Machine-learning estimates, not calculations

- F-43m BP(110) on I4/mmm Ca4Sb2O(001): ML-estimated r²SCAN+rVV10 work of separation 0.8 J/m^2
- Fm-3m ScAs(100) on Fm-3m LiBr(100): ML-estimated r²SCAN+rVV10 (remark: this method failed a lab check: work of separation) work of separation 0.8 J/m^2
- I4/mmm KAgO(101)/P-3m1 Ba3MgNb2O9(0001): ML-estimated r²SCAN+rVV10 work of separation 0.99 J/m^2
- Pm-3m ScPt3(111)/R-3m SnSb2Te4(0001): ML-estimated r²SCAN+rVV10 (remark: this method failed a lab check: work of separation) work of separation 1.5 J/m^2
- P6/mmm YB2(11-20)/P-4m2 AlInP2(100) [zincblende (110)]: ML-estimated r²SCAN+rVV10 (remark: this method failed a lab check: work of separation) work of separation 2.5 J/m^2
- Pm-3m TiRe(110)/I4/mcm SrS2(100): ML-estimated r²SCAN+rVV10 (remark: this method failed a lab check: work of separation) work of separation 3.02 J/m^2
- P63/mmc La(0001) on F-43m ZnS(111)B: ML-estimated r²SCAN+rVV10 (remark: this method failed a lab check: work of separation) work of separation 1.99 J/m^2
- R-3m Pt3Te4(0001) on P63/mmc AuSn(10-10): ML-estimated r²SCAN+rVV10 work of separation 0.69 J/m^2
- Pm-3m HfRu(100)/I41/amd Zr9S2(001): ML-estimated r²SCAN+rVV10 work of separation 4.67 J/m^2
- TaN-ended Ta2N(−12−11)–Pd(111) interface: ML-estimated r²SCAN+rVV10 (remark: this method has passed no lab check, and failed one on pairs that react) work of separation 4.57 J/m^2
- Pa-3 PdAs2(110) on Pm-3m RuAl(110): ML-estimated r²SCAN+rVV10 work of separation 2.85 J/m^2
- R-3m Bi2Se3(0001)/C2/c SrGa4O7(110): ML-estimated r²SCAN+rVV10 work of separation 0.39 J/m^2
- Im-3m Li(100)/I41/a CaWO4(001): ML-estimated r²SCAN+rVV10 (remark: this method failed a lab check: work of separation) work of separation 0.95 J/m^2
- P6/mmm YbSi2(11-20) on R-3m TlBiS2(0001): ML-estimated r²SCAN+rVV10 (remark: this method failed a lab check: work of separation) work of separation 0.61 J/m^2
- Pm-3m SrTl(110) on I-42d AgGaS2(101): ML-estimated r²SCAN+rVV10 (remark: this method failed a lab check: work of separation) work of separation 1.44 J/m^2
- I4/mcm Hf2Ge(112)/Pnnm FeSe2(010): ML-estimated r²SCAN+rVV10 (remark: this method failed a lab check: work of separation) work of separation 2.39 J/m^2
- Sb(0001) on Al-ended Nb2AlC(0001) (211 MAX structure): ML-estimated r²SCAN+rVV10 (remark: this method has passed no lab check, and failed one on pairs that react) work of separation 1.12 J/m^2
- F-43m NiMnSb(111) on Fm-3m NiSi2(111): ML-estimated r²SCAN+rVV10 work of separation 2.73 J/m^2
- I4/mcm Mo2B(101)/C2/m AlNbO4(20-1): ML-estimated r²SCAN+rVV10 (remark: this method failed a lab check: work of separation) work of separation 1.27 J/m^2
- Fd-3m TiW(111) [bcc (111)]/Fm-3m Ir(111): ML-estimated r²SCAN+rVV10 work of separation 5.48 J/m^2
- I4/mmm Pa(101) on P-31m Ta2N(10-10): ML-estimated r²SCAN+rVV10 work of separation 4.62 J/m^2
- I4/mmm Pt2Si(101) on Pnma Ir2Si(001): ML-estimated r²SCAN+rVV10 work of separation 2.97 J/m^2
- Fd-3m YPt2(110)/I4/m Hf5Te4(110): ML-estimated r²SCAN+rVV10 work of separation 1.87 J/m^2
- Pm-3m NdZn(100)/Im-3m Cs(110): ML-estimated r²SCAN+rVV10 work of separation 0.63 J/m^2
- Fe(110) on Hf-ended SrHfO3(101) (orthorhombic perovskite structure): ML-estimated r²SCAN+rVV10 (remark: this method failed a lab check: a work of adhesion's change between two substrates) work of separation 1.63 J/m^2
- P-421m AgYTe2(001) on P213 RuGe(100): ML-estimated r²SCAN+rVV10 work of separation 1.31 J/m^2
- Na(110) on B-ended MgB2(10−14) (aluminium diboride structure): ML-estimated r²SCAN+rVV10 (remark: this method has passed no lab check, and failed one on pairs that react) work of separation 1.11 J/m^2
- C2/m Ga4GeO8(001)/Pnma TlF3(010): ML-estimated r²SCAN+rVV10 work of separation 1.28 J/m^2
- P-4m2 AlGaAs2(112) [zincblende (110)]/Pnma CaSnO3(001): ML-estimated r²SCAN+rVV10 work of separation 1.62 J/m^2
- F-43m BeSe(111)A/P-3m1 Ge2As2Te5(0001): ML-estimated r²SCAN+rVV10 work of separation 0.3 J/m^2
- Fd-3m YIr2(111) on I4/mmm Pt2Si(101): ML-estimated r²SCAN+rVV10 work of separation 3.24 J/m^2
- Ti-ended Ti3AlC2(0001)–Ru(0001) interface: ML-estimated r²SCAN+rVV10 (remark: this method has passed no lab check, and failed one on pairs that react) work of separation 5.51 J/m^2